These calculated values have been blurred a little, so none is exact

monoclinic HfO2 (P21/c), S on O's site next to Ti on Hf's site
functional: approximate HSE06 hybrid DFT
(-1/0) level relative to the valence band maximum: 3.79 eV

cubic diamond (carbon), Al$_{\mathrm{C}}$-As$_{\mathrm{C}}$ pair
functional: approximate HSE06 hybrid DFT
remark: at or just beyond a band edge in HSE06
(-2/0) level relative to the valence band maximum: 5.14 eV